Surrogate-model predictions

surrogate r2SCAN+rVV10 run on P63/mmc NiSb(10-11) on P6/mmm YGa2(0001) finished: work of interfacial separation = 2.97 J/m²
surrogate r2SCAN+rVV10 run on trigonal NiTe2(0001) on marcasite-type NiSb2(010) finished: work of interfacial separation = 0.62 J/m²
surrogate r2SCAN+rVV10 run on trigonal Ag2F(01-11) on rhombohedral CuFeO2(01-12) (remark: this method failed a lab check: work of separation) finished: work of interfacial separation = 1.63 J/m²
surrogate r2SCAN+rVV10 run on P21/m HfTe3(001) on Fm-3m Ag(110) finished: work of interfacial separation = 1.1 J/m²
surrogate r2SCAN+rVV10 run on body-centered cubic Ta(110) on tetragonal Mo3B2(100) finished: work of interfacial separation = 5.62 J/m²
surrogate r2SCAN+rVV10 run on MgCu2-type ZrW2(111) on cubic YH2(111) finished: work of interfacial separation = 2.59 J/m²
surrogate r2SCAN+rVV10 run on CrSi2-type TaGe2(10-10) on orthorhombic Ag2GeO3(001) (remark: this method failed a lab check: work of separation) finished: work of interfacial separation = 2.46 J/m²
surrogate r2SCAN+rVV10 run on tetragonal TiGa3(001) on hexagonal Hf(10-10) finished: work of interfacial separation = 3.66 J/m²
surrogate r2SCAN+rVV10 run on Pm-3m PrB6(111) on P63/mmc ZrNi3(0001) finished: work of interfacial separation = 2.92 J/m²
surrogate r2SCAN+rVV10 run on rhombohedral HgIn(10-14) on orthorhombic InGaN2(100) [wurtzite (11-20)] (remark: this method failed a lab check: work of separation) finished: work of interfacial separation = 1.5 J/m²
surrogate r2SCAN+rVV10 run on orthorhombic MgSiN2(100) on monoclinic Nb2O5(001) finished: work of interfacial separation = 1.77 J/m²
surrogate r2SCAN+rVV10 run on hexagonal MoC(11-20) on cubic PrB6(111) finished: work of interfacial separation = 3.3 J/m²
surrogate r2SCAN+rVV10 run on δ-TaNi3(100) on monoclinic TaS3(10-1) finished: work of interfacial separation = 1.5 J/m²
surrogate r2SCAN+rVV10 run on B2 PrHg(111) on L12 TmIn3(111) finished: work of interfacial separation = 1.76 J/m²
surrogate r2SCAN+rVV10 run on monoclinic Lu2WO6(001) on γ-Sr2GeSe4(100) finished: work of interfacial separation = 0.95 J/m²
surrogate r2SCAN+rVV10 run on tetragonal LuPO4(110) on tetragonal Li2CN2(101) finished: work of interfacial separation = 0.72 J/m²
surrogate r2SCAN+rVV10 run on body-centered cubic Li(100) on orthorhombic SrCaSn(100) (remark: this method failed a lab check: work of separation) finished: work of interfacial separation = 0.91 J/m²
surrogate r2SCAN+rVV10 run on hexagonal PbI2(0001) [4H polytype] on tetragonal Tb2O2Te(101) finished: work of interfacial separation = 0.34 J/m²
surrogate r2SCAN+rVV10 run on C49 ZrSi2(021) on trigonal Sb2Te(0001) finished: work of interfacial separation = 0.87 J/m²
surrogate r2SCAN+rVV10 run on cubic YB12(100) on tetragonal NbAs(001) finished: work of interfacial separation = 4.24 J/m²
surrogate r2SCAN+rVV10 run on cubic HfN(100) on tetragonal SrGa4(112) finished: work of interfacial separation = 1.81 J/m²
surrogate r2SCAN+rVV10 run on tetragonal GeO2(100) on cubic NbRuSb(100) finished: work of interfacial separation = 1.65 J/m²
surrogate r2SCAN+rVV10 run on cubic TiC(100) on cubic TiPtGe(100) (remark: this method failed a lab check: work of separation) finished: work of interfacial separation = 1.68 J/m²
surrogate r2SCAN+rVV10 run on orthorhombic V3B4(001) on cubic LaZn(110) finished: work of interfacial separation = 3.21 J/m²